# Machine-learning estimates for materials that may not exist (not first-principles results)

ML-r2SCAN+rVV10 run on LaO2Rb [R-3m, no. 166] finished: highest phonon frequency = 472 cm-1
ML-r2SCAN+rVV10 run on CsNaGd4Ag6S10 [P-1] finished: highest phonon frequency = 316 cm-1
ML-r2SCAN+rVV10 run on LiMnCrS3 [R3c] finished: highest phonon frequency = 397 cm-1
ML-r²SCAN run on Ca3P4 [Fdd2, no. 43] finished: highest phonon frequency = 428 cm-1
ML-r²SCAN run on AgO2Sc [C2/m, no. 12] finished: highest phonon frequency = 679 cm-1
ML-r²SCAN run on La3MnPS7 [P63] finished: highest phonon frequency = 531 cm-1
ML-r²SCAN run on BaCaLaF7 [P2/c] finished: highest phonon frequency = 454 cm-1
ML-r²SCAN run on LaSn3 [P6_3/mmc, no. 194] finished: highest phonon frequency = 148 cm-1
ML-r²SCAN run on Au3In5Y2 [Cmc2_1, no. 36] finished: highest phonon frequency = 172 cm-1
ML-r²SCAN run on As2MgTiO6 [R3] finished: highest phonon frequency = 820 cm-1
ML-r²SCAN run on O4Pr2Sr [Pnma, no. 62] finished: highest phonon frequency = 590 cm-1
ML-r²SCAN run on O48Sc11W12Zn [P1, no. 1] finished: highest phonon frequency = 842 cm-1